Surrogate-model predictions

tetragonal Cu2S(101) with a cubic Rh(100) overlayer; ML-predicted r2SCAN+rVV10 (remark: this method failed a lab check: work of separation); ideal work of separation (W_sep): 2.8 J/m²
rhombohedral RbLaSe2(0001) with a hexagonal Ta2GaC(0001) overlayer; ML-predicted r2SCAN+rVV10 (remark: this method failed a lab check: work of separation); ideal work of separation (W_sep): 0.5 J/m²
I4/mcm Mo5Si3(101) on Pnma Pt2Ge3(100); ML-predicted r2SCAN+rVV10; ideal work of separation (W_sep): 3.5 J/m²
orthorhombic AgCuS(010) with a cubic Na2O(110) overlayer; ML-predicted r2SCAN+rVV10; ideal work of separation (W_sep): 0.6 J/m²
Sb2O3(100) (valentinite type) covered by Pb(001); ML-predicted r2SCAN+rVV10 (remark: this method failed a lab check: a work of adhesion's change between two substrates); separation work: 0.2 J/m²
cubic Mo3Si(110) with an orthorhombic Ti9Se2(100) overlayer; ML-predicted r2SCAN+rVV10; ideal work of separation (W_sep): 4.8 J/m²
tetragonal RuIn3(101) with a cubic FeNi3(100) overlayer; ML-predicted r2SCAN+rVV10 (remark: this method failed a lab check: work of separation); ideal work of separation (W_sep): 3 J/m²
P213 PdGa(111) on P63/mmc Ti3Al(0001); ML-predicted r2SCAN+rVV10; ideal work of separation (W_sep): 3.6 J/m²
Pnma TiSi(110) on P42/mnm V8N(110); ML-predicted r2SCAN+rVV10; ideal work of separation (W_sep): 4.3 J/m²
cubic Sr3SnO(100) with a cubic HfC(100) overlayer; ML-predicted r2SCAN+rVV10; ideal work of separation (W_sep): 1.3 J/m²
trigonal CaMg2As2(0001) with a hexagonal WC(10-11) overlayer; ML-predicted r2SCAN+rVV10 (remark: this method failed a lab check: work of separation); ideal work of separation (W_sep): 2.1 J/m²
trigonal NiTe2(0001) with a tetragonal V5Si3(100) overlayer; ML-predicted r2SCAN+rVV10; ideal work of separation (W_sep): 2.7 J/m²
tetragonal TiGa3(112) with a hexagonal Ti3Se4(10-10) overlayer; ML-predicted r2SCAN+rVV10; ideal work of separation (W_sep): 1.5 J/m²
Pm-3m FeNi3(100) on P63/mmc Ti2AlN(0001); ML-predicted r2SCAN+rVV10; ideal work of separation (W_sep): 5.9 J/m²
cubic Rh2P(111) with a cubic LaSb(100) overlayer; ML-predicted r2SCAN+rVV10; ideal work of separation (W_sep): 1.9 J/m²
P4/mbm Hf3Si2(111) on I41/amd YSi2(101); ML-predicted r2SCAN+rVV10; ideal work of separation (W_sep): 3.3 J/m²
orthorhombic SrCaGe(101) with an orthorhombic BiTi8O7(010) overlayer; ML-predicted r2SCAN+rVV10 (remark: this method failed a lab check: work of separation); ideal work of separation (W_sep): 1.2 J/m²
cubic ZrOS(110) with a cubic CoCr2O4(110) overlayer; ML-predicted r2SCAN+rVV10; ideal work of separation (W_sep): 1.9 J/m²
hexagonal RhTe(10-10) with a tetragonal Pt3Ge(112) overlayer; ML-predicted r2SCAN+rVV10; ideal work of separation (W_sep): 2.1 J/m²
Pm-3m VTc(111) on P63mc CdSe(0001)A; ML-predicted r2SCAN+rVV10 (remark: this method failed a lab check: work of separation); ideal work of separation (W_sep): 2.4 J/m²
cubic MgAg(110) with a cubic NbIr3(111) overlayer; ML-predicted r2SCAN+rVV10; ideal work of separation (W_sep): 3.4 J/m²
cubic CaO(100) with a cubic Ir(100) overlayer; ML-predicted r2SCAN+rVV10 (remark: this method failed a lab check: work of separation); ideal work of separation (W_sep): 1.2 J/m²
tetragonal PrSF(001) with an orthorhombic AlO2H(100) overlayer; ML-predicted r2SCAN+rVV10; ideal work of separation (W_sep): 0.4 J/m²
cubic Rb2SnCl6(100) with a cubic Au(100) overlayer; ML-predicted r2SCAN+rVV10 (remark: this method failed a lab check: work of separation); ideal work of separation (W_sep): 0.3 J/m²